Estimated by a model fitted to DFT

NdCd(110)/Cu(100) stack | ML-r²SCAN+rVV10 | work of separation: 2.55 J m⁻²
NdMg₂(110)/Rb₂Te(110) stack | ML-r²SCAN+rVV10 (remark: this method failed a lab check: work of separation) | work of separation: 0.68 J m⁻²
Pnnm NiSb2(101) on Pnma Nb2C(100) | ML-r²SCAN+rVV10 | work of separation: 2.5 J m⁻²
Cmmm Ta5B6(010) on Fd-3m MgCu2(100) | ML-r²SCAN+rVV10 | work of separation: 3.95 J m⁻²
AuZn(110)/MgCN₂(011̄2) stack | ML-r²SCAN+rVV10 (remark: this method failed a lab check: work of separation) | work of separation: 0.58 J m⁻²
Nb₂Se₃(101̄)/ScNi₂(111) stack | ML-r²SCAN+rVV10 | work of separation: 1.84 J m⁻²
WTe₂(001)/4H SiC(101̄0) stack | ML-r²SCAN+rVV10 (remark: this method failed a lab check: work of separation) | work of separation: 0.53 J m⁻²
Er(0001)/TiSe₂(0001) stack | ML-r²SCAN+rVV10 | work of separation: 2.95 J m⁻²
BiInO₃(110)/MgO(100) stack | ML-r²SCAN+rVV10 | work of separation: 0.57 J m⁻²
Pm-3m YPd3(100) on Fm-3m NdSe(100) | ML-r²SCAN+rVV10 | work of separation: 2.54 J m⁻²
ScSe(100)/Ta₂B(101) stack | ML-r²SCAN+rVV10 | work of separation: 2.73 J m⁻²
Au(111) on Li2O(111) (antifluorite structure) | ML-r²SCAN+rVV10 (remark: this method failed a lab check: a work of adhesion's change between two substrates) | work of separation: 0.64 J m⁻²
Ni(111)/Al-terminated AlB₂(0001) (aluminium diboride structure) interface | ML-r²SCAN+rVV10 (remark: this method has passed no lab check, and failed one on pairs that react) | work of separation: 4.76 J m⁻²
Pm-3m SmRh(110) on R-3m CdCN2(11-20) | ML-r²SCAN+rVV10 (remark: this method failed a lab check: work of separation) | work of separation: 1.84 J m⁻²
V₃B₄(001)/YNiSb(110) stack | ML-r²SCAN+rVV10 (remark: this method failed a lab check: work of separation) | work of separation: 2.89 J m⁻²
Pt₃Sn(111)/N-terminated TaN(0001) (tungsten carbide structure) interface | ML-r²SCAN+rVV10 (remark: this method has passed no lab check, and failed one on pairs that react) | work of separation: 2.09 J m⁻²
Cr(110)/rhombohedral CuAlO₂(011̄2) stack | ML-r²SCAN+rVV10 (remark: this method failed a lab check: work of separation) | work of separation: 1.89 J m⁻²
LaH₂(110)/TbNiSb(110) stack | ML-r²SCAN+rVV10 (remark: this method failed a lab check: work of separation) | work of separation: 1.62 J m⁻²
Fe(110)/VN(110) (rock salt structure) interface | ML-r²SCAN+rVV10 (remark: this method has passed no lab check, and failed one on pairs that react) | work of separation: 4.24 J m⁻²
MgAg(100)/RhTe(101̄0) stack | ML-r²SCAN+rVV10 | work of separation: 1.5 J m⁻²
P63/mmc Ru(0001) on Cmcm BaPd(010) | ML-r²SCAN+rVV10 | work of separation: 1.85 J m⁻²
P4/mmm TiAl(110) on P4/mbm V3B2(201) | ML-r²SCAN+rVV10 | work of separation: 4.05 J m⁻²
V₃B₂(110)/BaZnOS(010) stack | ML-r²SCAN+rVV10 (remark: this method failed a lab check: work of separation) | work of separation: 1.8 J m⁻²
CoSi(100)/Cr₃Si(110) stack | ML-r²SCAN+rVV10 | work of separation: 4.68 J m⁻²